| Compound | Symmetry | Theory | Remark | Result |
|---|---|---|---|---|
| Zn0.4375Mg0.5625S0.875Se0.125/Mg0.875Hg0.125S interface grown on Ge(110) | - | ML-HSE06 + spin-orbit coupling | this method failed a lab check | conduction band offset (Hg0.125Mg0.875S relative to Zn0.4375Mg0.5625S0.875Se0.125) -0.33 eV |
| KSr3Ta4O12 | Im-3m | ML-r²SCAN | - | estimated band gap 0.00 eV |